Machine-learning estimates, not calculations

a cubic antiperovskite Sr3BiN(110)/α-GaF3(01-12) junction was studied in estimated r2SCAN+rVV10, where its work of interfacial separation equals 1.08 J/m^2.
an α-Co2Si(100)/tetragonal Cu2CdSiTe4(110) junction was studied in estimated r2SCAN+rVV10 (remark: this method failed a lab check: work of separation), where its work of interfacial separation equals 1.97 J/m^2.
Within estimated r2SCAN+rVV10, P63/mmc Dy(10-10) on Fm-3m BaF2(110) (remark: this method failed a lab check: work of separation) is found to have a work of interfacial separation of 0.89 J/m^2.
Within estimated r2SCAN+rVV10, a hexagonal Sm(0001)/hexagonal AuSn(10-11) junction is found to have a work of interfacial separation of 2.71 J/m^2.
a tetragonal NbTe4(100)/cubic ThO2(111) junction was studied in estimated r2SCAN+rVV10 (remark: this method failed a lab check: work of separation), where its work of interfacial separation equals 0.51 J/m^2.
Within estimated r2SCAN+rVV10, an antiperovskite Ti3AlC(100)/hexagonal LaSeF(10-10) junction (remark: this method failed a lab check: work of separation) is found to have a work of interfacial separation of 0.97 J/m^2.
Within estimated r2SCAN+rVV10, a hexagonal Ti2GaC(0001)/cubic C(111) junction (remark: this method failed a lab check: work of separation) is found to have a work of interfacial separation of 6.97 J/m^2.
Within estimated r2SCAN+rVV10, a TaN(10-11) [P-62m]/monoclinic TiS3(101) junction (remark: this method failed a lab check: work of separation) is found to have a work of interfacial separation of 1.14 J/m^2.
Within estimated r2SCAN+rVV10, an orthorhombic PtSi(100)/tetragonal Ti2N(110) junction is found to have a work of interfacial separation of 4.63 J/m^2.
R-3m Ti8C5(0001) on Fd-3m Si(111) was studied in estimated r2SCAN+rVV10 (remark: this method failed a lab check: work of separation), where its work of interfacial separation equals 4.14 J/m^2.
Within estimated r2SCAN+rVV10, a hexagonal Hf(0001)/palmierite-type Sr3V2O8(01-12) junction (remark: this method failed a lab check: work of separation) is found to have a work of interfacial separation of 1.79 J/m^2.
Within estimated r2SCAN+rVV10, a trigonal NiTe2(0001)/cubic TaIr3(100) junction is found to have a work of interfacial separation of 2.64 J/m^2.
Within estimated r2SCAN+rVV10, an α-V3S(101)/orthorhombic SrSn(010) junction is found to have a work of interfacial separation of 1.27 J/m^2.
a cubic Co2MnGa(110)/tetragonal CuInSe2(110) junction was studied in estimated r2SCAN+rVV10 (remark: this method failed a lab check: work of separation), where its work of interfacial separation equals 1.83 J/m^2.
Sc(0001)/ε-TaN-structured TaN(10−11) was studied in estimated r2SCAN+rVV10 (remark: this method has passed no lab check, and failed one on pairs that react), where its work of separation (WoS) equals 4.05 J/m^2.
Within estimated r2SCAN+rVV10, Pb(001)/Ta-ended Ta2N(10−11) (remark: this method has passed no lab check, and failed one on pairs that react) is found to have a work of separation (WoS) of 2.7 J/m^2.
Within estimated r2SCAN+rVV10, a TaN(10-10) [P-6m2]/tetragonal ZnSnAs2(110) junction (remark: this method failed a lab check: work of separation) is found to have a work of interfacial separation of 0.48 J/m^2.
Within estimated r2SCAN+rVV10, a trigonal MgBr2(0001)/rhombohedral TlBiTe2(0001) junction is found to have a work of interfacial separation of 0.18 J/m^2.
Within estimated r2SCAN+rVV10, a tetragonal Ti5Si4(101)/tetragonal Mo3B2(100) junction is found to have a work of interfacial separation of 4.92 J/m^2.
a tetragonal TiAlN2(001) [rock salt (100)]/tetragonal TiH2(112) junction was studied in estimated r2SCAN+rVV10, where its work of interfacial separation equals 2.29 J/m^2.
Within estimated r2SCAN+rVV10, an orthorhombic PdSi(011)/rhombohedral Sr3P2O8(01-12) junction (remark: this method failed a lab check: work of separation) is found to have a work of interfacial separation of 1.08 J/m^2.
Within estimated r2SCAN+rVV10, I4/m Zr5Te4(110) on Fm-3m LaN(100) (remark: this method failed a lab check: work of separation) is found to have a work of interfacial separation of 1.37 J/m^2.
Within estimated r2SCAN+rVV10, Fm-3m CoSi2(110) on Immm K2PtS2(001) (remark: this method failed a lab check: work of separation) is found to have a work of interfacial separation of 0.51 J/m^2.
Pm-3m MgPd(100) on R-3m Ti8C5(01-12) was studied in estimated r2SCAN+rVV10, where its work of interfacial separation equals 3.83 J/m^2.
a tetragonal Ta2Si(112)/PuBr3-type DyCl3(010) junction was studied in estimated r2SCAN+rVV10 (remark: this method failed a lab check: work of separation), where its work of interfacial separation equals 1.03 J/m^2.
P4/mmm Ba2Nb5O9(001) on I4/mcm RbN3(001) was studied in estimated r2SCAN+rVV10 (remark: this method failed a lab check: work of separation), where its work of interfacial separation equals 0.75 J/m^2.
a cubic LuRh2(100)/cubic Lu2Ti2O7(100) junction was studied in estimated r2SCAN+rVV10 (remark: this method failed a lab check: work of separation), where its work of interfacial separation equals 2.69 J/m^2.
a B35 CoSn(10-10)/orthorhombic RuP2(010) junction was studied in estimated r2SCAN+rVV10 (remark: this method failed a lab check: work of separation), where its work of interfacial separation equals 3.16 J/m^2.
Within estimated r2SCAN+rVV10, a rhombohedral ZnPtF6(12-32)/trigonal CaMg2Bi2(0001) junction is found to have a work of interfacial separation of 1.97 J/m^2.
Within estimated r2SCAN+rVV10, a cubic Fe3O4(100)/hexagonal Na3P(0001) junction (remark: this method failed a lab check: work of separation) is found to have a work of interfacial separation of 1.17 J/m^2.
Within estimated r2SCAN+rVV10, Cd(0001)/quartz-structured SiO2(0001) (remark: this method failed a lab check: a work of adhesion's change between two substrates) is found to have a work of separation (WoS) of 0.23 J/m^2.
Pnma ZrPtGe(100) on Pmmn Ag3Sn(001) was studied in estimated r2SCAN+rVV10, where its work of interfacial separation equals 2.71 J/m^2.